A fitted model's guesses (not first-principles results).

TaSb2(10-1) [C2/m]/C(0001) [P6_3/mmc]
functional: ML-r2SCAN+rVV10
remark: this method failed a lab check
work of separation: 0.3 J/m²

Na(110) [Im-3m]/MoS2(0001) [R3m]
functional: ML-r2SCAN+rVV10
remark: this method failed a lab check
work of separation: 0.7 J/m²

CuBr(111)A [F-43m]/V(110) [Im-3m]
functional: ML-r2SCAN+rVV10
remark: this method failed a lab check
work of separation: 2.5 J/m²

Co2FeAl(100) [Fm-3m]/MoTe2(0001) [P6_3/mmc]
functional: ML-r2SCAN+rVV10
remark: this method failed a lab check
work of separation: 1.4 J/m²

P63/mmc Be(10-11) on P-3m1 HfSe2(0001)
functional: ML-r2SCAN+rVV10
remark: this method failed a lab check
work of separation: 0.4 J/m²

P21/c Ba2TiO4(001) on P63/mmc Cd(0001)
functional: ML-r2SCAN+rVV10
remark: this method failed a lab check
work of separation: 0.6 J/m²

P63/mmc Er(10-10) on Pm-3m RuAl(110)
functional: ML-r2SCAN+rVV10
remark: this method failed a lab check
work of separation: 3.7 J/m²

NiSi(001) [Pnma]/Ca3BN3(110) [P4/mmm]
functional: ML-r2SCAN+rVV10
remark: this method failed a lab check
work of separation: 1.8 J/m²

NbN(10-10) [P-6m2]/K2PtCl4(100) [P4/mmm]
functional: ML-r2SCAN+rVV10
remark: this method failed a lab check
work of separation: 0.2 J/m²

CsPbBr3(110) [Pm-3m]/C(111) [Fd-3m]
functional: ML-r2SCAN+rVV10
remark: this method failed a lab check
work of separation: 1.3 J/m²

Au(111) [Fm-3m]/Au(111) [Fm-3m], fit 2
functional: ML-r2SCAN+rVV10
remark: this method failed a lab check
work of separation: 2.3 J/m²

LaOF(100) [P4/nmm]/KLuS2(10-14) [R-3m], fit 2
functional: ML-r2SCAN+rVV10
remark: this method failed a lab check
work of separation: 1.1 J/m²

R-3m Ba3V2O8(0001) on P-6m2 NbN(10-11)
functional: ML-r2SCAN+rVV10
remark: this method failed a lab check
work of separation: 1.7 J/m²

Bi2Se3(0001) [R-3m]/Mo(100) [Im-3m], fit 2
functional: ML-r2SCAN+rVV10
remark: this method failed a lab check
work of separation: 2.6 J/m²

MgF2(110) [P4_2/mnm]/Sr4As2O(110) [I4/mmm]
functional: ML-r2SCAN+rVV10
remark: this method failed a lab check
work of separation: 0.6 J/m²

PrSF(001) [P4/nmm]/PrOBr(001) [P4/nmm]
functional: ML-r2SCAN+rVV10
remark: this method failed a lab check
work of separation: 0.6 J/m²